Machine-learning estimates, not calculations

Calculations on monoclinic hafnium tritelluride (001) covered by cubic LaPd₃(111) with surrogate r²SCAN+rVV10 yield a W_sep of 1.36 J/m^2.
Calculations on orthorhombic CaAg(001) covered by tetragonal Zr₃Te(110) with surrogate r²SCAN+rVV10 yield a W_sep of 2.14 J/m^2.
Calculations on Fm-3m LaH2(110) on Pbam Ru5Si3(110) with surrogate r²SCAN+rVV10 yield a W_sep of 2.73 J/m^2.
With surrogate r²SCAN+rVV10, we obtain for cubic indium phosphide (110) covered by cubic nickel monoaluminide (110) (remark: this method failed a lab check: work of separation) a W_sep of 1.67 J/m^2.
Calculations on cubic thorium monophosphide (100) covered by cubic yttrium sesquicarbide (100) with surrogate r²SCAN+rVV10 yield a W_sep of 1.43 J/m^2.
With surrogate r²SCAN+rVV10, we obtain for cubic TaIr₃(111) covered by hexagonal scandium diboride (0001) a W_sep of 6.04 J/m^2.
Calculations on rhombohedral tellurium trioxide (0001) covered by rhombohedral ferric oxide (0001) with surrogate r²SCAN+rVV10 yield a W_sep of 2.14 J/m^2.
Calculations on hexagonal yttrium diboride (11-20) covered by cubic CuAu₃(100) with surrogate r²SCAN+rVV10 yield a W_sep of 3.19 J/m^2.
With surrogate r²SCAN+rVV10, we obtain for cubic copper(100) covered by tantalum nitride (10-11) [P-62m] a W_sep of 2.77 J/m^2.
Calculations on P21212 Pd7Se4(110) on I4/mmm Sr2TiO4(110) with surrogate r²SCAN+rVV10 (remark: this method failed a lab check: work of separation) yield a W_sep of 1.05 J/m^2.
Calculations on P63/mmc InGaO3(0001) on R-3m NaTmS2(0001) with surrogate r²SCAN+rVV10 yield a W_sep of 0.74 J/m^2.
With surrogate r²SCAN+rVV10, we obtain for Im-3 IrSb3(110) on F-43m BAs(110) a W_sep of 1.56 J/m^2.
With surrogate r²SCAN+rVV10, we obtain for tetragonal cadmium tin arsenide (110) covered by hexagonal LaGa₂(10-12) (remark: this method failed a lab check: work of separation) a W_sep of 1.92 J/m^2.
Calculations on Sr-terminated strontium stannate (010) (orthorhombic perovskite type) with a nickel(001) overlayer with surrogate r²SCAN+rVV10 (remark: this method failed a lab check: a work of adhesion's change between two substrates) yield a W_sep of 1.27 J/m^2.
With surrogate r²SCAN+rVV10, we obtain for C2/m In2Ge2O7(010) on I4/mmm Sr4As2O(001) a W_sep of 2.02 J/m^2.
With surrogate r²SCAN+rVV10, we obtain for cubic niobium nitride (100) covered by cubic ErMg(111) a W_sep of 2.51 J/m^2.
Calculations on tetragonal tin dioxide (100) covered by orthorhombic SRO(100) with surrogate r²SCAN+rVV10 (remark: this method failed a lab check: work of separation) yield a W_sep of 2.08 J/m^2.
With surrogate r²SCAN+rVV10, we obtain for N-terminated Ti₃AlN(001) (antiperovskite type) with a titanium(0001) overlayer (remark: this method has passed no lab check, and failed one on pairs that react) a W_sep of 3.83 J/m^2.
Calculations on tetragonal bismuth oxybromide (001) covered by cubic silicon(111) with surrogate r²SCAN+rVV10 yield a W_sep of 0.43 J/m^2.
With surrogate r²SCAN+rVV10, we obtain for orthorhombic calcium hydride (011) covered by rhombohedral antimony telluride (0001) a W_sep of 0.34 J/m^2.
Calculations on trigonal silicon ditelluride (10-10) covered by cubic platinum(100) with surrogate r²SCAN+rVV10 yield a W_sep of 3.01 J/m^2.
Calculations on cubic copper(100) covered by tetragonal NbRu(101) with surrogate r²SCAN+rVV10 yield a W_sep of 3.97 J/m^2.
Calculations on P63/mmc WSe2(0001) on R-3m KNdS2(10-14) with surrogate r²SCAN+rVV10 yield a W_sep of 0.3 J/m^2.
With surrogate r²SCAN+rVV10, we obtain for tetragonal hafnium dihydride (101) covered by cubic BaNbO₃(111) a W_sep of 1.94 J/m^2.